# Approximate values from a learned model for materials that may not exist (not first-principles results)

Calculations on amorphous Ta64Ti20Hf16 oxide with ML-r²SCAN with HSE06's shift (remark: a learned potential made the glass; this method failed a lab check) yield a predicted optical band gap (Tauc) of 4.43 eV. With ML-r²SCAN with HSE06's shift, we obtain for amorphous Ti57Si27Al16 oxide (remark: a learned potential made the glass; this method failed a lab check) a predicted optical band gap (Tauc) of 4.27 eV. With ML-r²SCAN with HSE06's shift, we obtain for amorphous Hf$_{0.63}$La$_{0.37}$O$_{1.815}$ (remark: a learned potential made the glass; this method failed a lab check) a predicted optical band gap (Tauc) of 5.46 eV. With ML-r²SCAN with HSE06's shift, we obtain for amorphous Ta$_{0.59}$Hf$_{0.21}$Bi$_{0.1}$Ti$_{0.1}$O$_{2.245}$ (remark: a learned potential made the glass; this method failed a lab check) a predicted optical band gap (Tauc) of 4.40 eV. With ML-r²SCAN with HSE06's shift, we obtain for amorphous Ge$_{0.35}$As$_{0.22}$Sb$_{0.08}$Se$_{0.35}$ (remark: a learned potential made the glass; this method failed a lab check) a predicted optical band gap (Tauc) of 0.76 eV. With ML-r²SCAN with HSE06's shift, we obtain for amorphous Al46Nb39Fe15 oxide (remark: a learned potential made the glass; this method failed a lab check) a predicted optical band gap (Tauc) of 4.22 eV. Calculations on amorphous Ga$_{0.13}$Sb$_{0.38}$Te$_{0.09}$Se$_{0.4}$ with ML-r²SCAN with HSE06's shift (remark: a learned potential made the glass; this method failed a lab check) yield a predicted optical band gap (Tauc) of 0.87 eV. With ML-r²SCAN with HSE06's shift, we obtain for amorphous Si$_{0.1}$As$_{0.03}$Te$_{0.24}$Se$_{0.63}$ (remark: a learned potential made the glass; this method failed a lab check) a predicted optical band gap (Tauc) of 1.09 eV.